Ti₂₁SnSb₇Os₃ (I4/mcm, tetragonal) was studied in ML-DFT (r2SCAN), where its ε_2 at 633 nm equals 19.5.
Within ML-DFT (r2SCAN), La3In9Si2NiPt (P-4m2) is found to have an ε_2 at 633 nm of 25.7.
Pa3SeI3 (I4132) was studied in ML-r²SCAN+rVV10, where its ε_2 at 633 nm equals 8.2.
Within ML-DFT (r2SCAN), NiRuRh₄Ga₂ (P4/mmm, tetragonal) is found to have an ε_2 at 633 nm of 35.2.
Ta5Ti2Ni6 (R-3m) was studied in ML-DFT (r2SCAN), where its ε_2 at 633 nm equals 23.6.
CaN₂ (I4/mmm, tetragonal) was studied in ML-DFT (r2SCAN), where its ε_2 at 633 nm equals 10.1.
Hg₆InO₈ (Fm-3m, cubic) was studied in ML-DFT (r2SCAN), where its ε_2 at 633 nm equals 0.6.
Within ML-DFT (r2SCAN), Hf3FeAgPt38Pb9 (P4/mmm) is found to have an ε_2 at 633 nm of 36.4.
Within ML-r²SCAN+rVV10, Nb2CrS6 (C2/m) is found to have an ε_2 at 633 nm of 9.7.
Within ML-DFT (r2SCAN), Ag₆SiO₄(PO₄) (I4₁/amd, tetragonal) is found to have an ε_2 at 633 nm of 0.7.
CoFeSi (P3m1) was studied in ML-DFT (r2SCAN), where its ε_2 at 633 nm equals 21.7.
Within ML-DFT (r2SCAN), Ca3In (Pm-3n) is found to have an ε_2 at 633 nm of 12.7.
Within ML-DFT (r2SCAN), Ti₃GaCu₂C (Fd-3m, cubic) is found to have an ε_2 at 633 nm of 20.0.
Within ML-DFT (r2SCAN), YIr₃Ga₂ (P6/mmm, hexagonal) is found to have an ε_2 at 633 nm of 17.0.
Sc2Pt4CuSn3 (P-4m2) was studied in ML-DFT (r2SCAN), where its ε_2 at 633 nm equals 15.8.
PdTe₄ (Pmna, orthorhombic) was studied in ML-r²SCAN+rVV10, where its ε_2 at 633 nm equals 24.3.
Within ML-DFT (r2SCAN), Nb₄CuGe (P4/mcc, tetragonal) is found to have an ε_2 at 633 nm of 28.7.
Within ML-DFT (r2SCAN), Mn₅Ru₆Sb (Immm, orthorhombic) is found to have an ε_2 at 633 nm of 27.1.
Within ML-DFT (r2SCAN), Ho₉Al₄Ga₈Co₁₂ (Cmc2₁, orthorhombic) is found to have an ε_2 at 633 nm of 20.9.
Y₃Si₂Ga₄ (C2/m, monoclinic) was studied in ML-DFT (r2SCAN), where its ε_2 at 633 nm equals 23.4.
Within ML-DFT (r2SCAN), Tm₂Cu₂AsO₂S (P4mm, tetragonal) is found to have an ε_2 at 633 nm of 1.3.
Mg₆Pd₂Cu (P-3m1, trigonal) was studied in ML-DFT (r2SCAN), where its ε_2 at 633 nm equals 15.5.
Zr₂Te₂InAs (I-42d, tetragonal) was studied in ML-DFT (r2SCAN), where its ε_2 at 633 nm equals 13.7.
Within ML-DFT (r2SCAN), Sc₃GaCo₆Pd₆ (P4/mmm, tetragonal) is found to have an ε_2 at 633 nm of 24.1.
MgZr₂Pd (P4mm, tetragonal) was studied in ML-DFT (r2SCAN), where its ε_2 at 633 nm equals 25.6.
Ca₂Cu₄Zn₃Al (P-4m2, tetragonal) was studied in ML-DFT (r2SCAN), where its ε_2 at 633 nm equals 9.9.
Within ML-DFT (r2SCAN), Zn₃In₆Ga₁₂Pd₂₁Pt₁₄ (P-3m1, trigonal) is found to have an ε_2 at 633 nm of 16.4.
MgIr3In2 (P4/mmm) was studied in ML-DFT (r2SCAN), where its ε_2 at 633 nm equals 17.4.
Ti3PtSi (Imma) was studied in ML-DFT (r2SCAN), where its ε_2 at 633 nm equals 22.1.
Ti4PtGe (P4/mcc) was studied in ML-DFT (r2SCAN), where its ε_2 at 633 nm equals 21.5.
Within ML-r²SCAN+rVV10, La2IrSi3 (I41/amd) is found to have an ε_2 at 633 nm of 17.9.
BaIr3 (Pm-3m) was studied in ML-DFT (r2SCAN), where its ε_2 at 633 nm equals 24.9.